SrSn(AlS3)2 (R-3) (ML-estimated refractive index: 2.31)